Estimated by a model fitted to DFT

According to ML-HSE06, Bi on Ge's site next to interstitial Cl in diamond-cubic Ge (Fd-3m) (remark: shallow levels aren't counted) has a location of ε(+2/+1) above the valence band edge of 0.33 eV. At the ML-predicted HSE06 level, a complex of Sc in place of one Zr atom and substitutional Y on the Zr sublattice in zircon, ZrSiO4 (remark: shallow levels aren't counted) shows a transition level above valence band (0/-1) of 0.62 eV. At the surrogate HSE06 level, substitutional Sc on the B sublattice beside Li on the B site in h-BN (remark: shallow levels aren't counted) shows an energy of the +2/+1 transition above the valence band top of 0.17 eV. At the estimated HSE06 level, a nearest-neighbor pair of a Cl_i interstitial and P replacing a N atom in wurtzite AlN (remark: shallow levels aren't counted) shows a location of ε(+1/-1) above the valence band edge of 3.36 eV. According to ML-estimated HSE06, Fe in place of one Hf atom paired with an extra, interstitial O atom in monoclinic HfO2 (P21/c) (remark: shallow levels aren't counted) has a +1/0 thermodynamic level (from VBM) of 1.04 eV. At the estimated HSE06 level, As on Ga's site next to interstitial F in β-Ga2O3 (remark: shallow levels aren't counted) shows a transition level above valence band (+2/+1) of 0.37 eV. At the surrogate HSE06 level, the In_Be-Zr_Be pair in wurtzite BeO (remark: shallow levels aren't counted) shows a position of the +1/0 level above the VBM of 6.91 eV. According to ML-HSE06, F substituting for P and the Si_In substitutional defect on neighbouring sites in zinc-blende InP (remark: shallow levels aren't counted) has a transition level for +3/+1 relative to the VBM of 0.56 eV. At the surrogate HSE06 level, Fe on Hf's site next to In on Zr's site in Hf0.5Zr0.5O2 in hafnia's polar orthorhombic form, with Hf and Zr in alternate (001) planes (remark: shallow levels aren't counted) shows a (0/-1) level measured from the valence band maximum of 0.98 eV. At the ML-HSE06 level, K occupying one C site with the In_C substitutional defect as its nearest neighbour in 4H-SiC (remark: shallow levels aren't counted) shows a E(+2/+1) − E_VBM of 1.21 eV. According to ML-estimated HSE06, the nearest-neighbour pair of a single I atom replacing O and the Mg-on-Si substitution in α-quartz SiO2 (P3221) (remark: shallow levels aren't counted) has a transition level above valence band (+3/+2) of 1.01 eV. At the ML-HSE06 level, the nearest-neighbour configuration of Lu at a site normally held by Zn and a vacant O site in crystalline InGaZnO4, with Ga and Zn ordered in rows (remark: shallow levels aren't counted) shows a ε(+3/+1) above the valence band maximum of 2.21 eV. According to ML-predicted HSE06, a C atom occupying a S site next to a Mg atom occupying a Mo site in 2H-MoS2 (P63/mmc) (remark: shallow levels aren't counted) has a transition level above valence band (-1/-2) of 0.9 eV. According to estimated HSE06, the 1NN complex of K on the Ge sublattice with Cr at an interstitial site in zinc-blende SiGe (F-43m) (an ordered alloy) (remark: shallow levels aren't counted) has a ε(+1/0) − E_V of 0.3 eV. At the ML-estimated HSE06 level, Ni on the Ga sublattice as a nearest neighbour of Zr occupying one Ga site in wurtzite GaN (P63mc) (remark: shallow levels aren't counted) shows a E(+1/0) − E_VBM of 0.49 eV. According to ML-estimated HSE06, a Ga atom occupying a Zr site next to a Na atom at an interstitial site in monoclinic ZrO2 (remark: shallow levels aren't counted) has a +1/0 level relative to the VBM of 0.58 eV.